Surrogate-model predictions

| crystal | space group | system | theory | remark | result |
|---|---|---|---|---|---|
| 4H-SiC | - | Li atom at an interstitial site beside Be substituting for C | estimated HSE06 | - | binding energy for all-neutral constituents 3.72 eV |
| hafnon, HfSiO4 | - | As_O-Cu_i pair | surrogate HSE06 | shallow levels aren't counted | E_C − ε(+1/0) 4.38 eV |
| wurtzite GaN | - | fluorine atom occupying a nitrogen site paired with interstitial chlorine | surrogate HSE06 | - | complex binding energy for total charge +1 2.69 eV |
| CaF2 | Fm-3m | Zn at a site normally held by Ca with C on the Ca sublattice as its nearest neighbour | estimated HSE06 | shallow levels aren't counted | +4/+3 level, VBM-referenced 0.07 eV |
| BAs | - | interstitial H in the +1 charge state, zinc-blende | ML-predicted r2SCAN | - | kinetic barrier to long-range diffusion 0.74 eV |
| zinc-blende CdTe | F-43m | Sb on Cd's site next to interstitial H | ML-estimated HSE06 | - | energy gain upon Sb_Cd(+1) + H_i(-1) → Sb_Cd–H_i(0) 0.77 eV |
| HfZrO4 | Pc | substitutional lanthanum on the zirconium sublattice paired with scandium in place of one zirconium atom, an ordered alloy | estimated HSE06 | shallow levels aren't counted | E(+1/0) − E_VBM 0.64 eV |
| 2H-MoS2 | P63/mmc | complex of the F-on-S substitution and Ca at a site normally held by Mo at nearest-neighbour separation | estimated HSE06 | - | binding energy evaluated at mid-gap 1.99 eV |
| GaAs | - | diffusing Cr interstitials with charge +3, zinc-blende | ML-estimated HSE06 | - | energy barrier for diffusion (excluding formation) 1.32 eV |
| monoclinic Ga2O3 | - | 1NN complex of a single Fe atom replacing Ga with Co at an interstitial site | surrogate HSE06 | shallow levels aren't counted | ε(+2/+1) above the valence band maximum 2.46 eV |
| alpha-quartz SiO2 | P3221 | Li interstitial beside Al substituting for Si | surrogate HSE06 | - | binding energy evaluated at the valence band's top 0.09 eV |
| hexagonal La2O3 | - | N in place of one O atom paired with Nb at a La site | ML-predicted HSE06 | - | energy released by the reaction N_O(+2) + Nb_La(+2) → N_O–Nb_La(+4) 0.45 eV |
| monoclinic ZrO2 | - | copper replacing a zirconium atom paired with silicon on the oxygen site | ML-estimated HSE06 | shallow levels aren't counted | location of ε(+5/+4) above the valence band edge 1.45 eV |
| alpha-Al2O3 | R-3c | Li_Al-Mo_Al pair | ML-HSE06 | shallow levels aren't counted | depth of the -1/-2 level below the CBM 2.76 eV |
| β-Si3N4 | - | sodium at a silicon site next to niobium replacing a silicon atom | ML-estimated HSE06 | - | stabilization energy of the pair in Na_Si(-1) + Nb_Si(+1) → Na_Si–Nb_Si(0) 1.45 eV |
| cubic diamond (C) | - | N occupying one C site in the first coordination shell of an interstitial Ni atom | estimated HSE06 | - | energy lowering upon pairing, N_C(+1) + Ni_i(+1) → N_C–Ni_i(+2) -1.05 eV |